Machine-learning estimates, not calculations

monoclinic Co2Al9(101)/cubic Cs2GeF6(111) interface / ML-estimated r2SCAN+rVV10 (remark: this method failed a lab check: work of separation) / ideal work of separation 0.48 J m⁻²
trigonal Er2O2Se(0001)/orthorhombic MoO3(100) interface / ML-estimated r2SCAN+rVV10 / ideal work of separation 0.47 J m⁻²
MAX-phase Zr2InN(0001)/tetragonal Pt3Ge(101) interface / ML-estimated r2SCAN+rVV10 / ideal work of separation 5.09 J m⁻²
rhombohedral Ti2O3(11-20)/cubic TiC(100) interface / ML-estimated r2SCAN+rVV10 / ideal work of separation 2.64 J m⁻²
orthorhombic RuB2(110)/tetragonal MoSi2(110) interface / ML-estimated r2SCAN+rVV10 / ideal work of separation 3.6 J m⁻²
trigonal Co2AlSi2(0001)/cubic Fe(100) interface / ML-estimated r2SCAN+rVV10 / ideal work of separation 3.82 J m⁻²
R-3m RbHoO2(10-14) on R-3c LaAlO3(11-20) / ML-estimated r2SCAN+rVV10 / ideal work of separation 1.09 J m⁻²
orthorhombic Ag3AsS4(010)/orthorhombic Ag2BaSnS4(010) interface / ML-estimated r2SCAN+rVV10 / ideal work of separation 0.44 J m⁻²
W(110) bonded to Ti-terminated Mn5Si3-structured Ti5Si3(10−11) / ML-estimated r2SCAN+rVV10 (remark: this method has passed no lab check, and failed one on pairs that react) / ideal work of separation 4.18 J m⁻²
La(001) bonded to tungsten carbide-structured MoC(10−11) / ML-estimated r2SCAN+rVV10 (remark: this method has passed no lab check, and failed one on pairs that react) / ideal work of separation 3.08 J m⁻²
fcc Cu(100)/cubic TbHg(111) interface / ML-estimated r2SCAN+rVV10 / ideal work of separation 2.45 J m⁻²
I4/m Ti5Te4(110) on R-3m GeSb2Te4(0001) / ML-estimated r2SCAN+rVV10 (remark: this method failed a lab check: work of separation) / ideal work of separation 0.37 J m⁻²
α-Ti2Se(110)/trigonal TiTe2(0001) interface / ML-estimated r2SCAN+rVV10 / ideal work of separation 1.78 J m⁻²
tetragonal AgAlSe2(110)/cubic Mg2Sn(111) interface / ML-estimated r2SCAN+rVV10 / ideal work of separation 0.68 J m⁻²
trigonal TiSe2(0001)/monoclinic HgCdO2(010) interface / ML-estimated r2SCAN+rVV10 (remark: this method failed a lab check: work of separation) / ideal work of separation 0.44 J m⁻²
C15 YNi2(110)/cubic ZrIr3(100) interface / ML-estimated r2SCAN+rVV10 / ideal work of separation 4.87 J m⁻²